Task: estimate the ML-r²SCAN+rVV10 result for Cs₂GeS₃ [Cmce, No. 64].
Answer: electron band mass 1.1 m₀

Q: What does ML-r²SCAN+rVV10 give for amorphous Fe₄₀Cu₈Si₅₂ (2.666 g/cm3) (remark: a learned potential made the glass)?
A: The E is 200 GPa.

Q: What does ML-HSE06 give for a neutral missing Te atom in AlSi₂Te [R3̄m, No. 166] (in the tellurium-rich limit)?
A: The formation energy is 2.8 eV.

Task: estimate the ML-HSE06 result for Cr on In's site in GaIn2P3 [P2/m] (remark: further charges may be stable).
Answer: charge-state transition level (0/-1) referenced to the VBM 0.8 eV